Surrogate-model predictions

compound, symmetry, system, functional, remark, result
monoclinic HfZrO4, "Pc, monoclinic", "Mn–O defect pair (Mn_{Hf}–O_{i}), atomically ordered alloy", surrogate DFT-HSE06, shallow levels aren't counted, transition level ε(3−/4−) measured from the VBM 3.18 eV
alpha-Al2O3, -, Ag–C defect pair (Ag_{Al}–C_{O}), estimated DFT-HSE06, shallow levels aren't counted, transition level ε(2+/+) measured from the VBM 2.38 eV